glassy Hf–Al–Nb–O (22.1 at.% Hf, 10 at.% Al, 2.4 at.% Nb and 65.4 at.% O) was studied in ML-r2SCAN with HSE06's shift (remark: a learned potential made the glass; this method failed a lab check), where its predicted Tauc gap equals 4.57 eV.
glassy Si–Zr–Al–O (22.2 at.% Si, 7.2 at.% Zr, 4.8 at.% Al and 65.9 at.% O) was studied in ML-r2SCAN with HSE06's shift (remark: a learned potential made the glass; this method failed a lab check), where its predicted Tauc gap equals 5.87 eV.
glassy Ta–Nb–Hf–O (14.2 at.% Ta, 12.2 at.% Nb, 2.6 at.% Hf and 71.1 at.% O) was studied in ML-r2SCAN with HSE06's shift (remark: a learned potential made the glass; this method failed a lab check), where its predicted Tauc gap equals 4.34 eV.
glassy Si–B–O–N (28.8 at.% Si, 12.3 at.% B, 24.7 at.% O and 34.2 at.% N) was studied in ML-r2SCAN with HSE06's shift (remark: a learned potential made the glass; this method failed a lab check), where its predicted Tauc gap equals 4.87 eV.
Within ML-r2SCAN with HSE06's shift, glassy Si–Al–Y–O (25.5 at.% Si, 5.6 at.% Al, 3.8 at.% Y and 65.1 at.% O) (remark: a learned potential made the glass; this method failed a lab check) is found to have a predicted Tauc gap of 6.69 eV.
Within ML-r2SCAN with HSE06's shift, glassy Hf–Al–Ta–Sc–O (20.24 at.% Hf, 9.26 at.% Al, 4.12 at.% Ta, 0.69 at.% Sc and 65.69 at.% O) (remark: a learned potential made the glass; this method failed a lab check) is found to have a predicted Tauc gap of 5.13 eV.
glassy Hf–La–O–N (22.4 at.% Hf, 15.5 at.% La, 50.3 at.% O and 11.8 at.% N) was studied in ML-r2SCAN with HSE06's shift (remark: a learned potential made the glass; this method failed a lab check), where its predicted Tauc gap equals 3.83 eV.
Within ML-r2SCAN with HSE06's shift, glassy Hf–Al–Mg–O (26.4 at.% Hf, 6.7 at.% Al, 2.1 at.% Mg and 64.9 at.% O) (remark: a learned potential made the glass; this method failed a lab check) is found to have a predicted Tauc gap of 5.58 eV.
Within ML-r2SCAN with HSE06's shift, glassy Ba–Si–P–O (16.4 at.% Ba, 11.2 at.% Si, 9.7 at.% P and 62.8 at.% O) (remark: a learned potential made the glass; this method failed a lab check) is found to have a predicted Tauc gap of 6.31 eV.
Within ML-r2SCAN with HSE06's shift, glassy Ti–Te–P–Si–O (24.67 at.% Ti, 4.61 at.% Te, 2.63 at.% P, 0.99 at.% Si and 67.11 at.% O) (remark: a learned potential made the glass; this method failed a lab check) is found to have a predicted Tauc gap of 3.86 eV.
Within ML-r2SCAN with HSE06's shift, amorphous Sb26Ge11Te63 (remark: a learned potential made the glass; this method failed a lab check) is found to have a predicted Tauc gap of 0.60 eV.
Within ML-r2SCAN with HSE06's shift, glassy Ti–Nb–Ta–O (25.1 at.% Ti, 4.5 at.% Nb, 2.6 at.% Ta and 67.8 at.% O) (remark: a learned potential made the glass; this method failed a lab check) is found to have a predicted Tauc gap of 4.04 eV.